# Properties predicted by machine learning for possibly hypothetical materials (not calculations)

| Compound | Symmetry | Case | Theory | Remark | Result |
|---|---|---|---|---|---|
| monoclinic Ti₂Zr₄Ca₄Sr₂B₃ | Pm, no. 6 | - | ML-r²SCAN | - | bulk modulus 35.8 GPa |
| amorphous (SiO₂)₀.₉₆(MgO)₀.₀₄ | - | - | ML-r²SCAN | a learned potential made the glass | formation energy -2.92 eV/atom |
| orthorhombic Ga₂LuRb₂Se₄S₂ (100) surface | P222₁, no. 17 | - | ML-r²SCAN | - | ionization energy 4.54 eV |
| monoclinic TiFeLaSrO₆ | Pc, no. 7 | - | ML-r²SCAN+U and HSE06 | - | static permittivity 50.4 |
| cubic NbMnSrBaO₆ | F4̄3m, no. 216 | neutral vacancy on the oxygen sublattice, O-rich | ML-r²SCAN | - | defect formation energy 4.17 eV |
| monoclinic Ba₂Sb₂O₇ | C2/m, no. 12 | barium self-interstitial | ML-HSE06 | further charges may be stable | transition level above valence band (+1/0) 3.67 eV |
| rock salt-type NaF(001)–Ni(001) interface | - | - | ML-r²SCAN+rVV10 | this method failed a lab check | work of separation 0.45 J/m² |
| Mg2Pt2Zn | Immm | - | ML-r²SCAN | - | shear modulus 43.5 GPa |